Q: What does ML-r²SCAN+rVV10 give for Y16SnGeBi10 (space group P4mm)?
A: The spin-orbit-corrected formation energy per atom is -0.92 eV atom⁻¹.

Q: What does ML-r2SCAN meta-GGA give for BaPt2GaLa (space group P4/nmm)?
A: The spin-orbit-corrected formation energy per atom is -0.95 eV atom⁻¹.